Estimated by a model fitted to DFT

a film of tetragonal manganese(II) fluoride (110) on hexagonal silicon nitride (10-10) was studied in surrogate r²SCAN+rVV10, where its separation work equals 1.51 J m⁻².

osmium(0001) in contact with BaO-terminated barium zirconate (001) was studied in surrogate r²SCAN+rVV10 (remark: this method failed a lab check: a work of adhesion's change between two substrates), where its ideal work of separation (W_sep) equals 0.73 J m⁻².

P213 CoSi(100) on F-43m InP(100) was studied in surrogate r²SCAN+rVV10 (remark: this method failed a lab check: work of separation), where its separation work equals 2.35 J m⁻².

Within surrogate r²SCAN+rVV10, a film of hexagonal rhenium(0001) on cubic VIr₃(111) is found to have a separation work of 6.38 J m⁻².